Values estimated by a neural network for real and hypothetical materials (not simulated directly):

## ZrNi/InAlP2(110)
ML-r2SCAN with HSE06 band edges results
remark: this method failed a lab check
Schottky barrier to the conduction band: 0.93 eV